Predictions of a model fitted to DFT for materials that may not exist.

When a vanadium-on-Ca substitution in orthorhombic Ca2Si (space group Pnma, orthorhombic) is calculated with ML-r2SCAN with HSE06 band edges (remark: further charges may be stable), the transition level above valence band (+1/0) is 0.2 eV.

We ran ML-HSE06 hybrid DFT on H vacancy in C9H7NO4Pt (space group C2/c) (remark: further charges may be stable) and found that its transition level above valence band (+1/0) is 0.8 eV.

We ran ML-r2SCAN with HSE06 band edges on Si on Al's site in CsAlTe2 (space group I4/mcm) (remark: further charges may be stable) and found that its transition level above valence band (+1/0) is 1.8 eV.